Machine-learning estimates, not calculations

compound & case & method & binding energy (positive if they attract) (between neutral defects) [eV] \\
\hline
zinc-blende ZnTe & C at a Zn site next to N substituting for Te & ML-HSE06 & 1.44 \\